Rough figures, taken from calculations and perturbed at random

With approximate HSE06, we obtain for a Ti–Y defect pair (Ti_{Al}–Y_{Al}) in corundum (aluminium oxide) an Eb (Ti_{Al}^{1-} + Y_{Al}^{0} → (Ti_{Al}-Y_{Al})^{1-}, isolated defects minus complex) of 0.51 eV.